## Mo₄₉Pd₁₈Ti₇N₂₆ glass
ML-r²SCAN results
remark: a learned potential made the glass; the modulus is about 15% above a fully relaxed glass's
E-modulus: 168 GPa

## CuGa₂ deposited on Ga₂AsSb(110)
ML-r²SCAN results
energy per unit interface area: 0.63 J/m2

## 40.3Al₂O₃·50.7ZrO₂·9Nb₂O₅ glass
ML-r²SCAN with HSE06's shift results
remark: a learned potential made the glass; this method failed a lab check
predicted Tauc gap: 4.55 eV

## In0.1875Al0.0625Ga0.75Sb/In0.625Al0.25Ga0.125Sb on InAs0.9375Sb0.0625(110)
ML-HSE06 + SOC results
remark: this method failed a lab check
valence-band edge of the first layer above that of the second layer: -0.08 eV

## P212121 GeF2(011) on I-43m Li3NbO4(110)
ML-r²SCAN+rVV10 with HSE06 band edges results
valence-band edge of the film above that of the substrate: 0.86 eV

## Al₅Te₇₇Se₁₈ glass
ML-r²SCAN+rVV10 results
remark: a learned potential made the glass
ρ: 5.41 g/cc

## hexagonal SrMg₆B₄ (P6/mmm)
ML-r²SCAN results
compression modulus: 61 GPa

## amorphous Ge0.6Al0.4O1.8 on monolayer MoTe2
ML-r²SCAN with hybrid band edges results
remark: a learned potential made the glass; this method failed a lab check
ΔEc (insulator relative to the semiconductor): 0.33 eV

## Bi(IO3)3 (P21/m)
ML-r²SCAN+rVV10 results
hole effective mass mh*: 3.5 m_0

## tetragonal Ba₃Ti₂O₇ (I4/mmm), Baᵢ migration, ion charge: 2, path: the easiest
ML-HSE06 on a learned potential's paths results
activation energy for migration: 0.90 eV

## RhBi on CdTe(001)
ML-r²SCAN with HSE06 band edges results
remark: this method failed a lab check
φBn: 0.42 eV

## interface between Cu(001) and YTaO₄(010)
ML-r²SCAN+rVV10 with HSE06 band edges results
φBn: 1.03 eV

## KTaO₃–Sr₀.₅Ba₀.₅ZrO₃ heterointerface, pseudomorphic on LaScO₃(001)
an ML model of a dielectric-dependent hybrid + SOC results
remark: this method failed a lab check
valence-band edge of the first layer above that of the second layer: 0.37 eV

## Lu2Hf2N3 (C2/m)
ML-r²SCAN results
compression modulus: 179 GPa

## triclinic Sr₉Ag₂As₁₀ (P-1)
ML-r²SCAN+rVV10 results
G-modulus: 29.4 GPa

## orthorhombic Ba₂ScTaSe₆ (Cmc2₁)
ML-HSE06 results
predicted band gap: 0.95 eV